A fitted model's guesses for materials that may not exist (not simulated directly)

Task: estimate the ML-r2SCAN+rVV10 result for Ag<sub>4</sub>Cl<sub>6</sub>Sr (R-3c).
Answer: bulk modulus B<sub>0</sub> 37.9 GPa

Task: estimate the ML-DFT-r2SCAN result for Cs<sub>2</sub>GeTe<sub>4</sub> (P2<sub>1</sub>/c).
Answer: bulk modulus B<sub>0</sub> 9.8 GPa

Q: What does ML-DFT-r2SCAN give for AgGaO<sub>3</sub>Rb<sub>2</sub> (C2/m)?
A: The bulk modulus B<sub>0</sub> is 41.6 GPa.

Task: estimate the ML-DFT-r2SCAN result for AuNiP (F-43m).
Answer: bulk modulus B<sub>0</sub> 152 GPa

Task: estimate the ML-DFT-r2SCAN result for Ge<sub>4</sub>O<sub>11</sub>Tl<sub>2</sub> (R3m).
Answer: bulk modulus B<sub>0</sub> 149 GPa

Q: What does ML-r2SCAN+rVV10 give for BaNa<sub>21</sub>S<sub>8</sub>Se<sub>22</sub>Ta<sub>7</sub> (P2<sub>1</sub>/c)?
A: The bulk modulus B<sub>0</sub> is 22.8 GPa.

Task: estimate the ML-DFT-r2SCAN result for MnCo4Ga3 (R-3m).
Answer: bulk modulus B<sub>0</sub> 176 GPa

Q: What does ML-DFT-r2SCAN give for Mn5Ru6Ga (Cmmm)?
A: The bulk modulus B<sub>0</sub> is 214 GPa.

Q: What does ML-DFT-r2SCAN give for AuMo (R-3m)?
A: The bulk modulus B<sub>0</sub> is 200 GPa.

Q: What does ML-r2SCAN+rVV10 give for AlHfZn<sub>2</sub> (P4/mmm)?
A: The bulk modulus B<sub>0</sub> is 120 GPa.

Task: estimate the ML-r2SCAN+U result for LaV3O6 (P42).
Answer: bulk modulus B<sub>0</sub> 161 GPa

Q: What does ML-r2SCAN+U give for O<sub>16</sub>PZr<sub>7</sub> (Cm)?
A: The bulk modulus B<sub>0</sub> is 169 GPa.

Q: What does ML-DFT-r2SCAN give for C<sub>4</sub>TeV<sub>5</sub> (P6<sub>3</sub>/mmc)?
A: The bulk modulus B<sub>0</sub> is 213 GPa.

Q: What does ML-DFT-r2SCAN give for LuTaO<sub>4</sub> (lutetium tantalate) (I4<sub>1</sub>/a)?
A: The bulk modulus B<sub>0</sub> is 166 GPa.

Task: estimate the ML-DFT-r2SCAN result for MgNa<sub>2</sub>O<sub>4</sub>Si (Pc).
Answer: bulk modulus B<sub>0</sub> 80 GPa

Task: estimate the ML-DFT-r2SCAN result for Ag<sub>4</sub>Er<sub>3</sub>O<sub>9</sub> (P-6m2).
Answer: bulk modulus B<sub>0</sub> 126 GPa